Estimates, from a fitted model

# ML-estimated ionization energy [eV]; ML-estimated melting point [K]; ML-estimated average atomic volume [Å³]; ML-estimated band gap [eV]; ML-estimated shear modulus [gigapascals]
nickel neodymium selenide (NiNdSe3) | 5.71, 1500, 20.8, 0.48, 33.9
Ga$_{5}$Al$_{6}$Sb$_{3}$P$_{8}$ | 5.75, 1500, 22.3, 1.88, 44.3
Ba$_{0.94}$La$_{0.06}$HfO$_{3}$ | 5.76, 3000, 14.67, 5.48, 103
Br9Sb2Tl3 | 6.41, 630, 33.9, 2.43, 7.6
PrCd$_{2.9}$Mg$_{0.1}$P$_{3}$ | 4.89, 1300, 23.5, 0.84, 32.5
Mg$_{0.01}$Cd$_{0.99}$Te | 5.91, 1300, 33.3, 1.55, 13.8
As$_{2}$Se$_{5}$ (#14) | 5.67, 510, 27.1, 1.85, 10.1
ZnCa$_{2}$H$_{8}$N$_{6}$O$_{2}$ | 5.19, 690, 9.48, 3.76, 21.3